Surrogate-model predictions

At the surrogate HSE06 level, a calcium–oxygen defect pair (Ca(B)–O(N)) in h-boron nitride in P63/mmc shows a binding energy E_b for (Ca(B)-O(N))^+ from Ca(B)^0 + O(N)^+ (positive if bound) of 2.53 eV.
At the surrogate HSE06 level, a chromium–copper defect pair (Cr(i)–Cu(i)) in cassiterite (stannic oxide) shows a binding energy E_b for (Cr(i)-Cu(i))^5+ from Cr(i)^3+ + Cu(i)^2+ (positive if bound) of -1.47 eV.
At the ML-estimated HSE06 level, a titanium–tungsten defect pair (Ti(Hf)–W(Hf)) in baddeleyite-type hafnium dioxide (remark: shallow levels aren't counted) shows a triple acceptor level (2−/3−) above E_v of 5.55 eV.
At the ML-predicted HSE06 level, a copper–rhenium defect pair (Cu(Ga)–Re(Ga)) in β-gallia shows a binding energy E_b for (Cu(Ga)-Re(Ga))^0 from Cu(Ga)^- + Re(Ga)^+ (positive if bound) of 1.46 eV.
According to ML-HSE06, a silicon–tungsten defect pair (Si(In)–W(In)) in indium(III) phosphide has a binding energy E_b for (Si(In)-W(In))^3+ from Si(In)^+ + W(In)^2+ (positive if bound) of -0.45 eV.
According to ML-estimated HSE06, a silver–silicon defect pair (Ag(Al)–Si(Al)) in theta-aluminium oxide has a binding energy E_b for Fermi energy at mid-gap (positive if bound) of 1.2 eV.
According to surrogate HSE06, a niobium–tantalum defect pair (Nb(Zr)–Ta(Zr)) in monoclinic zirconium oxide has a binding energy E_b for neutral pair from neutral constituents (positive if bound) of 0.39 eV.
According to estimated HSE06, B on Si's site next to Cd on Si's site in diamond cubic Si in Fd-3m (remark: shallow levels aren't counted) has an acceptor ionization energy (0/−) of 0.36 eV.
At the estimated HSE06 level, a carbon–lanthanum defect pair (C(As)–La(Ga)) in gallium(III) arsenide shows a binding energy E_b for (C(As)-La(Ga))^- from C(As)^- + La(Ga)^0 (positive if bound) of 0.39 eV.
According to ML-predicted r²SCAN, migration of the In(C)–V(C) pair in 4H-silicon carbide (-1 charge state) has a migration barrier of 4.85 eV.
At the ML-HSE06 level, a nitrogen–tungsten defect pair (N(S)–W(Zn)) in sphalerite (zinc(II) sulfide) (remark: shallow levels aren't counted) shows a donor level (+/0) above E_v of 2.21 eV.
According to ML-HSE06, a carbon–beryllium defect pair (C(O)–Be(i)) in α-quartz silicon dioxide (remark: shallow levels aren't counted) has an acceptor ionization energy (0/−) of 6.92 eV.
At the ML-predicted HSE06 level, Ca on Ga's site next to interstitial O in InGaZnO4 in P2/m (an ordered alloy) (remark: shallow levels aren't counted) shows a donor level (+/0) above E_v of 0.46 eV.
According to surrogate r²SCAN, migration of the F(Te)–V(Te) pair in zinc telluride (+1 charge state) has a migration barrier of 1.93 eV.
At the surrogate HSE06 level, an iron–oxygen defect pair (Fe(i)–O(i)) in zinc(II) oxide (remark: shallow levels aren't counted) shows a double donor level (2+/+) below E_c of 1.07 eV.
At the estimated HSE06 level, a barium–tungsten defect pair (Ba(La)–W(La)) in rhombohedral lanthanum aluminum oxide in R-3c shows a binding energy E_b for Fermi energy at the valence band edge (positive if bound) of 0.09 eV.
According to ML-estimated HSE06, Cu on Ga's site next to F on N's site in wurtzite GaN in P63mc has a binding energy E_b for (Cu(Ga)-F(N))^0 from Cu(Ga)^2- + F(N)^2+ (positive if bound) of 2.79 eV.
At the surrogate HSE06 level, a silver–sodium defect pair (Ag(Si)–Na(Si)) in disilicon dinitride oxide in Cmc21 shows a binding energy E_b for (Ag(Si)-Na(Si))^+ from Ag(Si)^0 + Na(Si)^+ (positive if bound) of 1.55 eV.
At the ML-predicted HSE06 level, an indium–tantalum defect pair (In(Ga)–Ta(Ga)) in gallium(III) phosphide (remark: shallow levels aren't counted) shows a double donor level (2+/+) above E_v of 0.83 eV.
At the estimated HSE06 level, a vacancy of O next to interstitial Cu in anatase TiO2 in I41/amd shows a binding energy E_b for (V(O)-Cu(i))^4+ from V(O)^2+ + Cu(i)^2+ (positive if bound) of -0.25 eV.
According to surrogate HSE06, a nickel–tungsten defect pair (Ni(i)–W(i)) in 2H-tungsten diselenide (remark: shallow levels aren't counted) has a double donor level (2+/+) above E_v of 0.65 eV.
According to ML-predicted HSE06, migration of the silicon interstitial in fluorite-type calcium fluoride (-2 charge state) has a migration barrier of 0.96 eV.
According to estimated HSE06, a nitrogen–chlorine defect pair (N(O)–Cl(i)) in magnesia has a binding energy E_b for (N(O)-Cl(i))^4+ from N(O)^3+ + Cl(i)^+ (positive if bound) of 0.49 eV.
At the ML-predicted r²SCAN level, migration of the S(O)–V(O) pair in wurtzite beryllia (neutral) shows a migration barrier of 5.08 eV.